Machine-learning estimates, not calculations

Sn(100) on B-ended MgB2(10−14) (aluminium diboride structure) was studied in ML-estimated r2SCAN+rVV10 (remark: this method has passed no lab check, and failed one on pairs that react), where its work of separation equals 1.33 J/m².
Within ML-estimated r2SCAN+rVV10, orthorhombic RuB2(001) grown on AlB2-type ThNi2(0001) is found to have a work of separation of 4.82 J/m².
Within ML-estimated r2SCAN+rVV10, hexagonal NbSe2(0001) grown on 413 MAX phase AlTi4N3(0001) is found to have a work of separation of 3.17 J/m².
P63/mmc Ru(10-10) on R-3m RbNdS2(10-14) was studied in ML-estimated r2SCAN+rVV10 (remark: this method failed a lab check: work of separation), where its work of separation equals 1.67 J/m².
Within ML-estimated r2SCAN+rVV10, δ-NbN(100) grown on tetragonal HgCdTe2(100) [zincblende (110)] (remark: this method failed a lab check: work of separation) is found to have a work of separation of 0.94 J/m².
Within ML-estimated r2SCAN+rVV10, Fm-3m LaN(100) on Pna21 ZnGeN2(010) is found to have a work of separation of 2.63 J/m².
Within ML-estimated r2SCAN+rVV10, fluorite-type PrH2(111) grown on tetragonal NbTe4(100) is found to have a work of separation of 1.25 J/m².
Within ML-estimated r2SCAN+rVV10, hexagonal C(0001) grown on AuCu3-type TmIn3(100) is found to have a work of separation of 0.84 J/m².
Within ML-estimated r2SCAN+rVV10, hexagonal Tc(0001) grown on cubic Rb2Te(111) (remark: this method failed a lab check: work of separation) is found to have a work of separation of 0.88 J/m².
cubic LaRu2(111) grown on tetragonal MoSi2(110) was studied in ML-estimated r2SCAN+rVV10, where its work of separation equals 3.04 J/m².
Im-3m Cs(111) on Pmmn TaNi3(001) was studied in ML-estimated r2SCAN+rVV10, where its work of separation equals 1.01 J/m².
Within ML-estimated r2SCAN+rVV10, orthorhombic Ir2Si(100) grown on marcasite-type NiSb2(010) is found to have a work of separation of 2.97 J/m².
Within ML-estimated r2SCAN+rVV10, rhombohedral LaAlO3(01-12) grown on orthorhombic Ag2O3(010) is found to have a work of separation of 2.11 J/m².
Within ML-estimated r2SCAN+rVV10, C40 TaGe2(0001) grown on hexagonal SrCuAs(11-20) (remark: this method failed a lab check: work of separation) is found to have a work of separation of 1.77 J/m².
Within ML-estimated r2SCAN+rVV10, Pnma FeB(001) on Fm-3m TiC(100) is found to have a work of separation of 3.01 J/m².
Sc(0001) on CaWO4(112) (scheelite structure) was studied in ML-estimated r2SCAN+rVV10 (remark: this method failed a lab check: a work of adhesion's change between two substrates), where its work of separation equals 2.4 J/m².
orthorhombic SrSn(010) grown on orthorhombic Fe3C(010) was studied in ML-estimated r2SCAN+rVV10, where its work of separation equals 1.81 J/m².
Within ML-estimated r2SCAN+rVV10, L12 CuAu3(111) grown on cubic SrTl(111) is found to have a work of separation of 1.96 J/m².
Within ML-estimated r2SCAN+rVV10, Ir(001) on Mg-ended MgB2(0001) (aluminium diboride structure) (remark: this method has passed no lab check, and failed one on pairs that react) is found to have a work of separation of 4.55 J/m².
Within ML-estimated r2SCAN+rVV10, monoclinic NbTe2(20-1) grown on fcc Ni(110) is found to have a work of separation of 1.78 J/m².
tetragonal WB(112) grown on orthorhombic LaRh(010) was studied in ML-estimated r2SCAN+rVV10, where its work of separation equals 2.68 J/m².
Within ML-estimated r2SCAN+rVV10, hexagonal Hf(10-10) grown on monoclinic ScNbO4(010) (remark: this method failed a lab check: work of separation) is found to have a work of separation of 2.38 J/m².
Within ML-estimated r2SCAN+rVV10, Ir(001)/Al-terminated Ti2AlC(0001) (remark: this method has passed no lab check, and failed one on pairs that react) is found to have a work of separation of 5.83 J/m².
cubic TmMg(100) grown on rhombohedral LaAlO3(01-12) was studied in ML-estimated r2SCAN+rVV10 (remark: this method failed a lab check: work of separation), where its work of separation equals 1.73 J/m².